Machine-learning estimates, not calculations

[ML-predicted r2SCAN+rVV10] Pm-3m TmIn3(110) on P21/c Ca3WO6(010) (remark: this method failed a lab check: work of separation): work of separation = 1.5 J m⁻²
[ML-predicted r2SCAN+rVV10] rhombohedral CaCO3(10-14)/orthorhombic LaBO3(100) interface: work of separation = 1.2 J m⁻²
[ML-predicted r2SCAN+rVV10] TaN(10-10) [P-6m2]/rhombohedral Cs2O(10-14) interface (remark: this method failed a lab check: work of separation): work of separation = 0.7 J m⁻²
[ML-predicted r2SCAN+rVV10] cubic NbRh3(110)/orthorhombic NiB(111) interface: work of separation = 4.1 J m⁻²